# Estimates from a network trained on simulations for real and hypothetical materials (not calculations)

ML-r²SCAN gives tetragonal BaCa10Y2Hf16Cu6Te12Se in P4/mmm a cohesive energy of 4.79 eV atom⁻¹. ML-r²SCAN predicts that orthorhombic HfNb2Cu in Immm has a cohesive energy of 5.79 eV atom⁻¹.